CrZnKF6 in P-31c; ML-HSE06; high-frequency dielectric constant: 2.1